Predictions of a model fitted to DFT for real and hypothetical materials (not calculations):

Calculations on ZnBe4O5 in #143 with ML-r²SCAN shifted to the HSE06 gap yield an onset of direct absorption at 1 per μm of 6.60 eV.

With ML-r²SCAN+rVV10 shifted to the HSE06 gap, we obtain for CaHCl3 in #33 an onset of direct absorption at 1 per μm of 7.06 eV.

Calculations on C16H12Br2HgN4O2 in P-1 with ML-r²SCAN+rVV10 shifted to the HSE06 gap yield an onset of direct absorption at 1 per μm of 2.94 eV.

Calculations on SrCeO3 (strontium cerate) in #167 with ML-r²SCAN shifted to the HSE06 gap yield an onset of direct absorption at 1 per μm of 4.46 eV.

With ML-r²SCAN+U shifted to the HSE06 gap, we obtain for Ni3Mo2O8(SeO3) in #2 an onset of direct absorption at 1 per μm of 3.80 eV.

Calculations on AsAg2F4 in #10 with ML-r²SCAN+U+rVV10 shifted to the HSE06 gap yield an onset of direct absorption at 1 per μm of 1.98 eV.

With ML-r²SCAN shifted to the HSE06 gap, we obtain for BaSn2(PO4)2 in #2 an onset of direct absorption at 1 per μm of 4.26 eV.

With ML-r²SCAN+rVV10 shifted to the HSE06 gap, we obtain for CsNa2TeCl in #63 an onset of direct absorption at 1 per μm of 3.32 eV.

With ML-r²SCAN shifted to the HSE06 gap, we obtain for LaLi2ScO2Te2 in #99 an onset of direct absorption at 1 per μm of 2.41 eV.

With ML-r²SCAN shifted to the HSE06 gap, we obtain for K4Ru2H7As4O18 in #14 an onset of direct absorption at 1 per μm of 2.51 eV.

With ML-r²SCAN shifted to the HSE06 gap, we obtain for AlV(SeO3)2 in #81 an onset of direct absorption at 1 per μm of 3.29 eV.

Calculations on DyIn3F12 in #2 with ML-r²SCAN+rVV10 shifted to the HSE06 gap yield an onset of direct absorption at 1 per μm of 6.79 eV.